| Compound | Symmetry | Case | Method | Remark | Result |
|---|---|---|---|---|---|
| Mo(110) (Im-3m)/InBr(010) (Cmcm) | - | - | ML-r2SCAN+rVV10 with HSE06 band edges | this method failed a lab check | electron barrier height 0.45 eV |
| MgLi2C3 | P-4n2 | lithium-on-magnesium antisite, defect formation energy minimized over growth conditions | ML-r2SCAN with HSE06 band edges | further charges may be stable | formation energy with the Fermi level at midgap 0.26 eV |